Output of a DFT surrogate for real and hypothetical materials

W2ReH(116) [I-4m2] was studied in ML-r2SCAN meta-GGA, where its surface energy σ equals 2.94 J m⁻².

TaReCu(121) [Ima2] was studied in ML-r2SCAN meta-GGA, where its surface energy σ equals 2.80 J m⁻².

LuPtMg(100) [Pnma] was studied in ML-r2SCAN meta-GGA, where its surface energy σ equals 1.28 J m⁻².

Within ML-r2SCAN meta-GGA, Sc7MgO12(110) [C2/c] is found to have a surface energy σ of 1.13 J m⁻².

Ba2Ga2O5(111) [Pbca] was studied in ML-r2SCAN meta-GGA, where its surface energy σ equals 0.89 J m⁻².

The (0001) surface of Pa2ZnAl3 [P63/mmc] was studied in ML-r2SCAN meta-GGA, where its surface energy σ equals 1.60 J m⁻².

The (110) surface of Al2Co3Rh5 [P4/mmm] was studied in ML-r2SCAN meta-GGA, where its surface energy σ equals 2.17 J m⁻².

The (230) facet of rhodium(III) oxide hydroxide (RhO(OH)) [Pmn21] was studied in ML-r2SCAN+rVV10, where its surface energy σ equals 1.81 J m⁻².

Within ML-r2SCAN meta-GGA, Y2CuAu3Ga4(001) [P-4m2] is found to have a surface energy σ of 1.34 J m⁻².

Within ML-r2SCAN meta-GGA, the (010) surface of MgGa2Al3 [C2/m] is found to have a surface energy σ of 0.73 J m⁻².

Na2Y3O6(111) [P-1] was studied in ML-r2SCAN+U+rVV10, where its surface energy σ equals 0.84 J m⁻².

Within ML-r2SCAN meta-GGA, Zr4Sn3(211) [I-43d] is found to have a surface energy σ of 1.48 J m⁻².